crystalline Nb3Al deposited on amorphous Al2O3, interfacial oxygen 2 nm⁻²
functional: ML-DFT (r2SCAN)
remark: a learned potential made the glass; this method failed a lab check
effective work function of the metal on the dielectric: 3.95 eV

Ba2LaTaO6 (space group Fm-3m), (111) surface, from the bulk band edges
functional: ML-DFT (r2SCAN)
IP: 2.80 eV

(110)-oriented tetragonal AcLiOS surface (space group P4/nmm, No. 129)
functional: ML-DFT (r2SCAN)
surface energy γ: 0.76 J/m2

amorphous Si59La33Ti8 oxide
functional: an ML model of a learned potential
ρ_mass: 3.79 g/cm^3

(110)-oriented olivine AsLiMgO4 surface, from the bulk band edges
functional: ML-hybrid DFT (HSE06)
IP: 9.17 eV

InAs–In0.875Ga0.125As0.75P0.25 heterointerface, strained to In0.125Ga0.875P (001)
functional: ML-HSE06 with spin–orbit coupling
remark: this method failed a lab check
conduction band offset E_c(In0.875Ga0.125As0.75P0.25) − E_c(InAs): 0.19 eV

(11-20)-oriented rhombohedral Mn2Ti4Zr surface (space group R-3m, No. 166)
functional: ML-DFT (r2SCAN)
electron work function: 4.16 eV

BeGaSiP3 (space group C2), neutral P vacancy, P-rich
functional: ML-r²SCAN+rVV10
defect formation energy: 3.42 eV

(0001)-oriented trigonal C2NZr6 surface (space group P-31m, No. 162)
functional: ML-RPBE
ΔE_O (RPBE): -3.17 eV

hexagonal Al (space group P63/mmc, No. 194), dilute limit of Au doping
functional: ML-DFT (r2SCAN)
ΔH_sol (elemental solute reference): -0.35 eV

cubic NiVZr2 (space group Fm-3m, No. 225)
functional: ML-DFT (PBEsol)
estimated bandgap energy: 0.00 eV

melt-quenched amorphous (SiO2)0.63(B2O3)0.171(P2O5)0.158(Bi2O3)0.041
functional: ML-DFT (r2SCAN)
remark: a learned potential made the glass
static relative permittivity: 4.68